Q: What does ML-r2SCAN give for tetragonal Li8N2Se (space group I41md, no. 109)?
A: The absolute value of the hydrostatic piezoelectric modulus dh is 1.14 pC/N.

Q: What does ML-r2SCAN give for TaO2F (space group Cc)?
A: The absolute value of the hydrostatic piezoelectric modulus dh is 11.78 pC/N.

Q: What does ML-r²SCAN+U and HSE06 give for CaB2O4 (space group P21)?
A: The absolute value of the hydrostatic piezoelectric modulus dh is 2.33 pC/N.

Task: estimate the ML-r2SCAN result for monoclinic BiTeO4 (space group Cc, no. 9).
Answer: absolute value of the hydrostatic piezoelectric modulus dh 10.48 pC/N